| crystal | method | remark | n-SBH [eV] |
|---|---|---|---|
| Cr in contact with Si(110) | ML-r2SCAN with HSE06 band edges | this method failed a lab check | 0.4 |